1. CsCu2CrBr8 (P-1): ML-r²SCAN+U+rVV10 hole density of states mass 4.5 m_e
2. MgVO2 (P4/mmm, no. 123): ML-r²SCAN+U hole density of states mass 10.5 m_e
3. Ca5O(OH)8 (P-3m1, no. 164): ML-r²SCAN+rVV10 hole density of states mass 6.7 m_e
4. Sn3OF11 (P-1, no. 2): ML-r²SCAN+U+rVV10 hole density of states mass 14.8 m_e
5. ordered KGe0.5Sn0.5 (Cmcm, no. 63): ML-r2SCAN hole density of states mass 1.80 m_e
6. CsLu2Cu3Se5 (Cmcm, no. 63): ML-r2SCAN hole density of states mass 0.94 m_e
7. C10H10Cl2Cu2N2 (P-1, no. 2): ML-r²SCAN+rVV10 hole density of states mass 13.1 m_e
8. CuCd2NiF8 (P-1): ML-r²SCAN+U hole density of states mass 11.8 m_e
9. Rb2Lu2PoS4 (P-1, no. 2): ML-r²SCAN+rVV10 hole density of states mass 1.67 m_e
10. TlAlGeSe3 (P21/m, no. 11): ML-r2SCAN hole density of states mass 0.88 m_e
11. C13H12BrNO3S (P21/c, no. 14): ML-r²SCAN+rVV10 hole density of states mass 8.8 m_e
12. M-ytterbium tantalate: ML-r2SCAN hole density of states mass 4.2 m_e